Surrogate-model predictions

## V3B2(100) on a tetragonal YSi2(103) substrate
ML-estimated r²SCAN+rVV10 results
work of interfacial separation: 3.45 J/m2

## Cmcm NbB(010) on Fm-3m HoTe(100)
ML-estimated r²SCAN+rVV10 results
work of interfacial separation: 2.25 J/m2